Surrogate-model predictions

Task: estimate the ML-estimated r2SCAN+rVV10 result for P63/mcm Hf5Si3(10-10) on P-3m1 La2O2Se(01-11) (remark: this method failed a lab check: work of separation).
Answer: work of separation 1.8 J/m²

Task: estimate the ML-estimated r2SCAN+rVV10 result for the NiAl(110)–rutile-structured TiO2(101) interface (remark: this method failed a lab check: a work of adhesion's change between two substrates).
Answer: work of separation 1.2 J/m²

Q: What does ML-estimated r2SCAN+rVV10 give for RbNdS2(0001) covered by CaIn2P2(0001)?
A: The work of separation is 0.3 J/m².

Task: estimate the ML-estimated r2SCAN+rVV10 result for Ru(0001) covered by ScPd3(111).
Answer: work of separation 4 J/m²

Task: estimate the ML-estimated r2SCAN+rVV10 result for Ca(100) covered by Ni3Sn4(001).
Answer: work of separation 1.8 J/m²

Q: What does ML-estimated r2SCAN+rVV10 give for Sb2Se3(100) covered by SrRuO3(100) (remark: this method failed a lab check: work of separation)?
A: The work of separation is 0.9 J/m².

Task: estimate the ML-estimated r2SCAN+rVV10 result for MgV2O6(10-1) covered by Rh(111) (remark: this method failed a lab check: work of separation).
Answer: work of separation 1.2 J/m²

Task: estimate the ML-estimated r2SCAN+rVV10 result for Os(10-11) covered by La2BiO2(101).
Answer: work of separation 2.4 J/m²

Task: estimate the ML-estimated r2SCAN+rVV10 result for I4/mcm CoSn2(101) on Fd-3m MgCu2(110).
Answer: work of separation 2.1 J/m²

Q: What does ML-estimated r2SCAN+rVV10 give for SrGeTeO6(11-20) covered by ZnSiO3(100)?
A: The work of separation is 1.3 J/m².

Q: What does ML-estimated r2SCAN+rVV10 give for Pt(110) covered by Ti2C(100)?
A: The work of separation is 4.7 J/m².

Task: estimate the ML-estimated r2SCAN+rVV10 result for YPtSb(100) covered by NiB(010) (remark: this method failed a lab check: work of separation).
Answer: work of separation 2.3 J/m²